Estimated by a model fitted to DFT

## R-3m B6O(10-11) on Fm-3m PbS(100)
ML-estimated r2SCAN+rVV10 results
work of separation: 2.08 J m-2

## hexagonal GaN(11-20)/orthorhombic Na<sub>3</sub>AgO<sub>2</sub>(001) junction
ML-estimated r2SCAN+rVV10 results
work of separation: 1.3 J m-2

## tetragonal TiAl(001)/tetragonal Ba<sub>3</sub>SiO<sub>5</sub>(001) junction
ML-estimated r2SCAN+rVV10 results
remark: this method failed a lab check: work of separation
work of separation: 1.46 J m-2

## tetragonal Hf<sub>3</sub>Ge<sub>2</sub>(111)/D0a Cu<sub>3</sub>Al(021) junction
ML-estimated r2SCAN+rVV10 results
work of separation: 3.16 J m-2

## cubic LiBr(110)/cubic TlBr(110) junction
ML-estimated r2SCAN+rVV10 results
work of separation: 0.58 J m-2

## rhombohedral Cs<sub>2</sub>O(0001)/orthorhombic PbO(100) junction
ML-estimated r2SCAN+rVV10 results
work of separation: 0.28 J m-2

## body-centered cubic Mo(110)/face-centered cubic Au(110) junction
ML-estimated r2SCAN+rVV10 results
work of separation: 3.36 J m-2

## I4/mmm ZrAl3(001) on P6/mmm YB2(11-20)
ML-estimated r2SCAN+rVV10 results
work of separation: 2.71 J m-2

## CuAu(101)/β-silicon nitride-type Si<sub>3</sub>N<sub>4</sub>(10−10)
ML-estimated r2SCAN+rVV10 results
remark: this method failed its lab check
work of separation: 1.49 J m-2

## B2 NdCd(110)/orthorhombic RuSb<sub>2</sub>(110) junction
ML-estimated r2SCAN+rVV10 results
remark: this method failed a lab check: work of separation
work of separation: 1.87 J m-2

## cubic HoTl(111)/α-CaF<sub>2</sub>(111) junction
ML-estimated r2SCAN+rVV10 results
remark: this method failed a lab check: work of separation
work of separation: 0.7 J m-2

## tetragonal Ta<sub>2</sub>Si(101)/tetragonal CuGaS<sub>2</sub>(101) junction
ML-estimated r2SCAN+rVV10 results
remark: this method failed a lab check: work of separation
work of separation: 2.01 J m-2